Calculated results with some random noise added

α-quartz SiO2 [P3_221], C–B complex (C_O–B_Si) / approximate HSE06 / E(+/0) - E_VBM: 3.58 eV
4H-SiC [P6_3mc], vacancy–P complex (V_C–P_Si) / approximate HSE06 / association energy for (P_Si–V_C) (q = +1) formed from P_Si (q = +1) + V_C (q = 0) (> 0 is attractive): 0.85 eV
GaSb [F-43m], vacancy-mediated Ti diffusion on the Ga sublattice, zinc-blende, doubly negative / approximate r2SCAN / migration barrier for 3D diffusion: 1.18 eV
wurtzite AlN, Zr–Ti complex (Zr_Al–Ti_Al) / approximate HSE06 / E(−/2−) - E_VBM: 5.38 eV
Si [Fd-3m], interstitial La (La_i) diffusion, diamond-cubic, triply positive / approximate r2SCAN (remark: At the highest saddle the closed shell isn't the lowest electronic state; If the spin changes on the way, to 2 unpaired electrons, the barrier in r2SCAN could be as low as 0.94 eV; If the spin changes on the way, to 2 unpaired electrons, the barrier in HSE06 could be as low as 1.17 eV) / migration barrier for 3D diffusion: 1.07 eV
corundum (Al2O3), Ti–Si complex (Ti_Al–Si_Al) / approximate HSE06 / E_CBM - E(3−/4−): 0.19 eV
C-type Y2O3, O–O complex (O_i–O_i) / approximate HSE06 (remark: O_i–O_i(-4) is lower with its parts further apart) / E(2−/4−) - E_VBM: 2.78 eV
hafnon (HfSiO4), Y–Ti complex (Y_Hf–Ti_Hf) / approximate HSE06 / E(−/2−) - E_VBM: 4.17 eV